crystal & space group & functional & VB1–VB2 splitting [eV] \\
\hline
monoclinic Ba2 O6 Sr1 Te1 & P2_1/c, monoclinic & ML-DFT-r2SCAN & 0.00 \\
tetragonal Cl6 Li1 Na1 Pd1 & P4_2nm, tetragonal & ML-DFT-r2SCAN & 0.00 \\
tetragonal Al3 B1 Na6 P2 Te9 & P-42_1m, tetragonal & ML-r2SCAN+rVV10 & 0.01 \\
orthorhombic O4 Ra1 S1 & Pnma, orthorhombic & ML-DFT-r2SCAN & 0.00 \\